Throughout this document, values are a machine-learned model's estimates of what the named functional would produce, not calculations or measurements. Some random noise has been added.

Checked the ML-estimated HSE06 defect-pair binding energy (all species neutral, positive for attraction) for a defect pair in 4H-SiC with one Ta atom in an interstitial position next to Mo at an interstitial site and got 3.0 eV.
The ML-estimated HSE06 prediction for the binding energy of one vanadium atom in place of a host Ga atom with C at an interstitial site as its nearest neighbour in GaAs (F-43m) (remark: all defects neutral) is 2.9 eV.
With the ML-estimated HSE06 functional, the binding energy for Ge occupying one Mo site adjacent to one Zn atom in place of a host Mo atom in monolayer MoSe2 (remark: all defects neutral) works out to 1.3 eV.
In the ML-estimated HSE06 description of MgO with the B_i defect sitting right next to substitutional Bi on the O site, the neutral-pair binding energy (positive when the pair is more stable than its separate neutral parts) is about 5.1 eV.
The complex binding energy (sum of the two neutral formation energies minus that of the neutral pair) that ML-estimated HSE06 assigns to substitutional As on the C site in the first coordination shell of Zn at a site normally held by Si in 4H-SiC is 3.6 eV.
For Co at an interstitial site and interstitial Al side by side in bulk hexagonal BN, the ML-estimated HSE06 defect-pair binding energy (all species neutral, positive for attraction) is about 3.0 eV.
